About these data: all values are estimated by a machine-learned model of the named method and are neither calculated nor measured. Some random noise has been added.

Q: What is the ML-estimated r²SCAN+rVV10 relaxed work of separation (impurity left on the energetically preferred surface) for an overlayer of Co(0001) on Ti-terminated PbTiO3(100) (tetragonal perovskite structure) with O at 1.5 atoms per nm² at the buried interface (remark: this method failed a lab check: a work of adhesion's change between two substrates)? A: 1.40 J m-2.
With the ML-estimated DFT-r2SCAN functional, the work of separation for Ga(010) in contact with MgF2(100) (rutile structure) across an interface containing H at a coverage of 1.45 ML (remark: not checked against measurements) works out to 0.11 J m-2.
Method: ML-estimated DFT-r2SCAN; property: interfacial work of separation (both surfaces relaxed, impurity retained by the one that binds it more strongly); structure: the W(110)/Ta-terminated TaN(0001) (tungsten carbide structure) stack with S at a dose of 2.1e14 cm^-2 between the layers (remark: not checked against measurements); value: 4.5 J m-2.
Note that the ML-estimated r²SCAN+rVV10 film-substrate work of separation (including relaxation, with the impurity remaining on the surface where it is more stable) for an interface holding O at an areal density of 2.5 nm^-2 between Ni(001) and TiN(001) (rock salt structure) (remark: this method has passed no lab check, and failed one on pairs that react) is about 2.3 J m-2.
The work of separation after relaxation for the Re(0001)-on-Si3N4(0001) (β-silicon nitride structure) interface carrying 4.0 atoms of B per square nanometre (remark: this method failed its lab check), according to ML-estimated r²SCAN+rVV10, is about 3.9 J m-2.
The value we adopt for the ML-estimated DFT-r2SCAN work of separation (relaxed separated slabs minus the joined interface, per unit area, with the impurity on its preferred side) of Nb(110)/TiAl-terminated Ti3AlC(111) (antiperovskite structure) with a sheet density of 8.9e14 C atoms per cm² between film and substrate (remark: not checked against measurements) is about 4.8 J m-2.
Estimated relaxed film-substrate work of separation for a layer of RuAl(110) on a substrate of NaCl(110) (rock salt structure) with 0.83 ML of S sandwiched between them (remark: this method failed a lab check: a work of adhesion's change between two substrates) (ML-estimated r²SCAN+rVV10): 0.5 J m-2.
For the interfacial work of separation of a layer of Ni(001) on a substrate of RuO2(110) (rutile structure) with C at an areal density of 11.5 nm^-2 sandwiched between them (remark: not checked against measurements), ML-estimated DFT-r2SCAN yields 1.4 J m-2.
Checked the ML-estimated r²SCAN+rVV10 film-substrate work of separation (including relaxation, with the impurity remaining on the surface where it is more stable) for Cu(111) on TaN-terminated TaN(11-21) (ε-TaN structure) with Al at 0.50 monolayer coverage trapped beneath the film (remark: this method has passed no lab check, and failed one on pairs that react) and got 3.0 J m-2.
Within ML-estimated r²SCAN+rVV10, the relaxed work of separation for an interface holding 10.4 atoms of N per square nanometre between Rh(111) and MgO(110) (rock salt structure) (remark: this method failed a lab check: a work of adhesion's change between two substrates) comes to 0.99 J m-2.
This section concerns Cd(0001) bonded to B-terminated AlB2(0001) (aluminium diboride structure) with Si at an areal density of 11.0 nm^-2 in between (remark: this method has passed no lab check, and failed one on pairs that react), whose relaxed interfacial work of separation in ML-estimated r²SCAN+rVV10 is 0.76 J m-2.
For the Sn(100)/WSi2(001) (molybdenum disilicide structure) stack with Cl impurities at 1.3e15 cm⁻² between the layers (remark: not checked against measurements), the relaxed work of adhesion expected from ML-estimated DFT-r2SCAN is 0.5 J m-2.
For a system consisting of the interface between Os(0001) and B-terminated TiB2(0001) (aluminium diboride structure) containing a sheet density of 1.4e15 C atoms per cm² (remark: not checked against measurements), the ML-estimated DFT-r2SCAN work of adhesion (energy per area to part the interface into relaxed surfaces, leaving the impurity where the energy is lower) is 2.8 J m-2.
In the ML-estimated DFT-r2SCAN description of Cu(111) in contact with Al2O3(0001) (corundum structure) across an interface containing H at a coverage of 1/2 ML (remark: not checked against measurements), the film-substrate work of separation (including relaxation, with the impurity remaining on the surface where it is more stable) is 0.3 J m-2.
If ML-estimated DFT-r2SCAN is used for Ag(001) on Al-terminated Ti2AlN(0001) (211 MAX structure) with 7.6e14 atoms/cm² of O between them (remark: not checked against measurements), the resulting work of separation after relaxation is 0.64 J m-2.
Our ML-estimated DFT-r2SCAN estimate of the relaxed separation work (lower of the values for leaving the impurity on the film or on the substrate) for the Pt(111)/Nb2O5(111) (B-type pentoxide structure) interface with B at a coverage of 0.60 ML (remark: not checked against measurements) is about 1.47 J m-2.
